These calculated values have been blurred a little, so none is exact.

For reference, the approximate r2SCAN+rVV10 with HSE06 band edges valence offset (film less substrate) for FeAs$_2$(010) (Pnnm)/GaP(110) (F$\bar{4}$3m) is about 0.08 eV.
Evaluating the transition level above valence band (0/-1) for $\mathrm{Zn_{Al}}$-$\mathrm{Mg_{Al}}$ in AlN with approximate r2SCAN meta-GGA gives about 0.3 eV.
Q: What is the approximate HSE06 hybrid DFT binding energy (positive if they attract) (between neutral defects) for $\mathrm{Sc_{Hf}}$-$\mathrm{Ca_{Hf}}$ in monoclinic HfO$_2$ (remark: the host may rearrange around Ca_Hf–Sc_Hf(0); the host may rearrange around Ca_Hf(0))? A: about 1.0 eV.
For Zr on Al's site next to a vacancy of N in wurtzite AlN (P63mc), the approximate HSE06 hybrid DFT binding energy (positive if they attract) (Zr_Al(-1) + v_N(-1) → Zr_Al–v_N(-2)) is 3.2 eV.
System: interstitial O at the Si$_{0.5}$Ge$_{0.5}$/Ge(001) interface (1.55·10¹⁴ at./cm²) (remark: the alloy is an ordered stand-in); functional: approximate HSE06 hybrid DFT; segregation energy (from the interior of Ge): -1.83 eV.
What does approximate r2SCAN meta-GGA give for the segregation energy (from the interior of Si) of Se replacing Ge or Si at the interface between Si$_{0.75}$Ge$_{0.25}$ and the Si(001) substrate (0.84·10¹⁴ at./cm²) (remark: the alloy is an ordered stand-in)? -0.1 eV.
The entry for $\mathrm{C_{O}}$-$\mathrm{C_{O}}$ in orthorhombic HfO$_2$ (Pca2$_1$, no. 29) (remark: C_O–C_O(+4) may not be converged; a level of C_O–C_O may be missing) records the approximate HSE06 hybrid DFT metastable transition level above valence band (+5/+4) as 0.78 eV.
Turning to Al on La's site in hexagonal La2O3 (P-3m1), the approximate HSE06 hybrid DFT transition level above valence band (+1/0) amounts to 0.9 eV.
For the shift of the electron barrier of Ga_Si at the a-Ti$_{0.50}$(Si,Ge)0.50/Si$_{0.5}$Ge$_{0.5}$ contact (sample 14, plane 4, site 1, neighbours: 2 Ge, 2 Si), approximate r2SCAN (VASP, relaxed) yields about 0.74 eV.
Evaluating the segregation energy at the deepest site for Mg in Rh at 600 K with approximate r2SCAN meta-GGA gives -0.5 eV.
System: $\mathrm{H_{i}}$-$\mathrm{V_{O}}$ in ferroelectric orthorhombic HfO$_2$; functional: approximate PBE0; transition level above valence band (-1/-3): about 6.02 eV.
Method: approximate r2SCAN+rVV10; property: work of separation; structure: a film of AcH$_2$(111) (Fm$\bar{3}$m) on Ni$_2$Si(101) (Pnma); value: about 2.41 J/m².
As for the Ru(10$\bar{1}$2) GB with O_i at site 1, the segregation energy per defect with approximate r2SCAN (VASP, on a learned potential's structure, cutoff ev: 450, mesh ang: 32, semicore: True) comes out at about -1.98 eV.
The segregation energy (from the interior of Si0.5Ge0.5) for Al in place of Ge or Si at the interface of Si0.5Ge0.5 on Ge(001) (1.55×10¹⁴ per cm²) (remark: the alloy is an ordered stand-in), according to approximate HSE06 hybrid DFT, is -0.25 eV.
What does approximate r2SCAN+rVV10 give for the unrelaxed work of separation of single-layer SnS supported on Pt(100) (remark: the sheet didn't stay whole)? 2.9 J/m².
Within approximate r2SCAN (Ansatz, relaxing), the segregation energy per defect for the C-doped Cu Σ5(310) GB (interstitial site 1) comes to -0.56 eV.
